Predictions of a model fitted to DFT for materials that may not exist (not first-principles results)

Q: What does ML-r²SCAN+rVV10 give for Li6CaY4Te10 (P21/m, No. 11)?
A: The hydrostatic pressure coefficient of the energy gap is -82 meV/GPa.

Task: estimate the ML-r²SCAN+U+rVV10 result for CeCu6NiAg2F20 (P1, No. 1).
Answer: hydrostatic pressure coefficient of the energy gap -28 meV/GPa

Q: What does ML-r²SCAN+U give for ScIn31O48 (R3, No. 146)?
A: The hydrostatic pressure coefficient of the energy gap is 38 meV/GPa.

Task: estimate the ML-r²SCAN result for Mg2SrWO6 (I4/m, No. 87).
Answer: hydrostatic pressure coefficient of the energy gap 10 meV/GPa

Q: What does ML-r²SCAN give for Cs2RbLaF6 (P21/c, No. 14)?
A: The hydrostatic pressure coefficient of the energy gap is 145 meV/GPa.

Task: estimate the ML-r²SCAN+rVV10 result for C7H13BrN2O (P-1, No. 2).
Answer: hydrostatic pressure coefficient of the energy gap -34 meV/GPa

Q: What does ML-r²SCAN give for Sb4C2Se3S3 (R-3, No. 148)?
A: The hydrostatic pressure coefficient of the energy gap is -136 meV/GPa.

Task: estimate the ML-r²SCAN result for Ca3Cd2Ag6Hg4O12 (R32, No. 155).
Answer: hydrostatic pressure coefficient of the energy gap 0 meV/GPa